Estimated by a model fitted to DFT

* wurtzite gallium(III) nitride (space group P63mc), C–Sc complex (C_i–Sc_Ga): surrogate HSE06 binding energy (positive if they attract) (Sc_Ga(0) + C_i(-1) → Sc_Ga–C_i(-1)) 0.65 eV
* ZB gallium(III) arsenide, Zn–Li complex (ZnGa–LiGa): surrogate HSE06 binding energy (positive if they attract) (Fermi level at the valence band's top) 0.22 eV
* monoclinic gallium(III) oxide, O–Mn complex (O_i–Mn_i): ML-predicted HSE06 binding energy (positive if they attract) (Mn_i(+1) + O_i(0) → Mn_i–O_i(+1)) 1.31 eV
* Cu2O (copper oxide) (space group Pn-3m), complex of B replacing Cu and C replacing O: ML-estimated HSE06 (remark: shallow levels aren't counted) transition level below conduction band (+1/0) 1.54 eV
* ferroelectric orthorhombic hafnia, La–F complex (LaHf–FO): ML-predicted HSE06 binding energy (positive if they attract) (F_O(-1) + La_Hf(-1) → F_O–La_Hf(-2)) 0.48 eV
* beta-silicon nitride (space group P63/m), Re–Lu complex (ReSi–LuSi): ML-predicted HSE06 binding energy (positive if they attract) (between neutral defects) 2.88 eV
* tetragonal STO (space group I4/mcm), Zn–Cu complex (ZnSr–CuTi): surrogate HSE06 binding energy (positive if they attract) (Cu_Ti(-3) + Zn_Sr(0) → Cu_Ti–Zn_Sr(-3)) 0.18 eV
* BAs (space group F-43m), Hf migration by the vacancy mechanism, zinc-blende, on B's site, paired with a vacancy of B, charge 0: ML-estimated r2SCAN migration barrier 3.8 eV
* 4H-silicon carbide, Zn–Ga complex (ZnSi–GaSi): estimated HSE06 binding energy (positive if they attract) (between neutral defects) 0.28 eV
* CaF2 (space group Fm-3m), Au migration by the interstitial mechanism, fluorite-type, charge -1: ML-predicted r2SCAN migration barrier 1.19 eV
* alpha-quartz SiO2 (space group P3221), Ba on Si's site next to a vacancy of O: ML-predicted HSE06 binding energy (positive if they attract) (Ba_Si(0) + v_O(0) → Ba_Si–v_O(0)) 6.13 eV
* wurtzite aluminum nitride, Fe–Zr complex (Fe_i–Zr_Al): ML-HSE06 binding energy (positive if they attract) (Zr_Al(+1) + Fe_i(+1) → Zr_Al–Fe_i(+2)) -0.36 eV
* HZO (space group Pc), Al diffusing interstitially, ordered ferroelectric, q = -1: estimated r2SCAN migration barrier 1.42 eV
* carbon (space group Fd-3m), Br–Bi complex (BrC–BiC): ML-predicted HSE06 binding energy (positive if they attract) (Bi_C(-1) + Br_C(-1) → Bi_C–Br_C(-2)) 2.04 eV
* silicon-I, O–Mn complex (O_i–Mn_i): estimated HSE06 binding energy (positive if they attract) (Mn_i(+1) + O_i(0) → Mn_i–O_i(+1)) 0.83 eV
* sapphire (aluminum oxide), Sn–C complex (SnAl–CO): ML-predicted HSE06 (remark: shallow levels aren't counted) transition level above valence band (+4/+3) 1.33 eV
* GaInAs2 (space group P-4m2), He diffusing interstitially, ordered zinc-blende, q = +2: ML-r2SCAN migration barrier 0.76 eV
* rutile SnO2 (space group P42/mnm), F on O's site next to Mg on Sn's site: ML-estimated HSE06 (remark: shallow levels aren't counted) transition level above valence band (0/-1) 0.9 eV
* yttrium trifluoride (space group Pnma), migration of the S_F–V_F pair, orthorhombic, q = 0: ML-r2SCAN migration barrier 1.04 eV
* c-boron nitride, Cu–S complex (Cu_i–S_N): ML-predicted HSE06 binding energy (positive if they attract) (S_N(+1) + Cu_i(-1) → S_N–Cu_i(0)) 1.45 eV
* rutile TiO2 (space group P42/mnm), Al on Ti's site next to Si on Ti's site: ML-HSE06 binding energy (positive if they attract) (Al_Ti(0) + Si_Ti(+1) → Al_Ti–Si_Ti(+1)) 0.37 eV
* bixbyite yttria, Cu–C complex (CuY–CY): estimated HSE06 (remark: shallow levels aren't counted) transition level above valence band (+1/0) 1.54 eV
* m-zirconium dioxide, P–Ca complex (PO–CaZr): estimated HSE06 binding energy (positive if they attract) (between neutral defects) 4.09 eV
* A-lanthana, Co–F complex (Co_i–F_O): ML-estimated HSE06 binding energy (positive if they attract) (F_O(+1) + Co_i(0) → F_O–Co_i(+1)) 0.1 eV